Crystal, Symmetry, System, Theory, Remark, Result
Pd5In2Sb, #55, -, ML-r2SCAN, -, bulk modulus K 140 GPa
amorphous Sn0.73In0.17W0.1O2.015, -, -, ML-r2SCAN+rVV10, a learned potential made the glass, E 115 GPa
AgBaVO4, #62, vacancy on the oxygen sublattice, ML-r2SCAN with HSE06 band edges, further charges may be stable, charge-state transition level (0/-) referenced to the VBM 3.4 eV
diamond(111) contacted by PdTe, -, -, ML-r2SCAN with HSE06 band edges, this method failed a lab check, n-SBH 4.0 eV
BiTaO4, Pnna, interstitial Pb, "an ML model of the study of a defect (r2SCAN, against HSE06's band edges)", further charges may be stable, "E_form (mid-gap Fermi level, growth conditions favoring the defect) 2.3 eV"
RbCu5S3, Pmma, interstitial H, ML-r2SCAN+rVV10 with HSE06 band edges, further charges may be stable, charge-state transition level (0/-) referenced to the VBM 0.6 eV
Ca3GePbS6, #137, "titanium-for-germanium substitution, in the growth environment that most promotes this defect", ML-r2SCAN+rVV10 with HSE06 band edges, further charges may be stable, formation energy for E_F in the middle of the band gap 0.5 eV
TiGaAsO6, #15, -, ML-r2SCAN+U, -, effective mass of electrons 1.3 m₀
interface of In0.5625Al0.1875Ga0.25As with GaAs0.1875Sb0.8125 (substrate: InP(001)), -, -, ML-HSE06+SOC, this method failed a lab check, valence band lineup (In0.5625Al0.1875Ga0.25As measured from GaAs0.1875Sb0.8125) -0.8 eV
a-Ti0.8Ba0.2O1.8/4H-SiC gate stack, -, -, ML-r2SCAN with hybrid band edges, a learned potential made the glass; this method failed a lab check, conduction-band offset ΔE_c (Ti0.8Ba0.2O1.8 relative to 4H-SiC) -0.2 eV
interface of In0.4375Ga0.5625As with In0.125Al0.5Ga0.375As0.625P0.375 (substrate: GaAs(001)), -, -, ML-HSE06+SOC, this method failed a lab check, valence band lineup (In0.4375Ga0.5625As measured from In0.125Al0.5Ga0.375As0.625P0.375) 0.6 eV
amorphous Al47Hf32Mg21 oxide, -, -, ML-r2SCAN+rVV10, a learned potential made the glass, density ρ 5.7 g/cm³
YSeF, Pbca, -, ML-r2SCAN, -, total (electronic + ionic) dielectric constant 14
amorphous SiO2/HfO2 with an oxide layer of 75% Gd and 25% Lu, -, -, ML-r2SCAN, a learned potential made the glass; this method failed a lab check; the HfO2 is largely crystalline, threshold voltage shift -0.39 V
interface of AgTaO3 with KTa0.5Sb0.5O3 (substrate: KTa0.75Sb0.25O3(001)), -, -, an ML model of a dielectric-dependent hybrid+SOC, this method failed a lab check, conduction band lineup (KTa0.5Sb0.5O3 measured from AgTaO3) 0.7 eV
(001)-oriented ordered Mg1.5Zn0.5Ag surface, #65, -, ML-r2SCAN, -, surface energy σ 1.0 J m⁻²